Formula; Symmetry; Theory; Shear modulus [GPa]
hexagonal Lu3V3InGe2; No. 189; ML-r²SCAN; 60